Surrogate-model predictions

- P63/mmc CuS(0001) on P63/mmc BN(0001): ML-estimated r2SCAN+rVV10 (remark: this method failed a lab check: work of separation) work of separation 0.4 J/m²
- Fm-3m Au(100) on I4/m Ti4O5(001): ML-estimated r2SCAN+rVV10 work of separation 2.09 J/m²
- MgPd(100) (Pm-3m)/ZrO2(100) (Pca2_1) interface: ML-estimated r2SCAN+rVV10 (remark: this method failed a lab check: work of separation) work of separation 1.46 J/m²
- I41/amd YVO4(100) on C2/c BiO2(11-1): ML-estimated r2SCAN+rVV10 work of separation 0.33 J/m²
- SiO2(001) (P4_32_12)/La2Sn2O7(100) (Fd-3m) interface: ML-estimated r2SCAN+rVV10 work of separation 2.97 J/m²
- Nb3Pt(110) (Pm-3n)/AlF3(01-12) (R-3c) interface: ML-estimated r2SCAN+rVV10 (remark: this method failed a lab check: work of separation) work of separation 0.97 J/m²
- WSe2(0001) (P6_3/mmc)/BaH2(001) (Pnma) interface: ML-estimated r2SCAN+rVV10 work of separation 0.35 J/m²
- Nb3Sn(111) (Pm-3n)/Zr(0001) (P6_3/mmc) interface: ML-estimated r2SCAN+rVV10 work of separation 3.49 J/m²
- Pm-3m TaIr3(110) on R-3m NaLuS2(10-14): ML-estimated r2SCAN+rVV10 (remark: this method failed a lab check: work of separation) work of separation 2.34 J/m²
- NiAl(110) on ZnWO4(010) (wolframite structure): ML-estimated r2SCAN+rVV10 (remark: this method failed a lab check: a work of adhesion's change between two substrates) work of separation 1.05 J/m²
- P2O5(100) (Pnma)/InGaP2(100) (P-4m2) [zincblende (110)] interface: ML-estimated r2SCAN+rVV10 work of separation 0.26 J/m²
- ZrGe(010) (Pnma)/Pt2Si(101) (I4/mmm) interface: ML-estimated r2SCAN+rVV10 work of separation 2.92 J/m²
- Sm(0001) (P6_3/mmc)/WC(11-20) (P-6m2) interface: ML-estimated r2SCAN+rVV10 work of separation 3.66 J/m²
- CaSO4(001) (Cmcm)/KHoS2(0001) (R-3m) interface: ML-estimated r2SCAN+rVV10 work of separation 0.23 J/m²
- I41md TaP(103) on R-3m PtCoO2(01-12): ML-estimated r2SCAN+rVV10 work of separation 1.9 J/m²
- Ti2O(0001) (P-3m1)/CdS(110) (F-43m) interface: ML-estimated r2SCAN+rVV10 (remark: this method failed a lab check: work of separation) work of separation 2.68 J/m²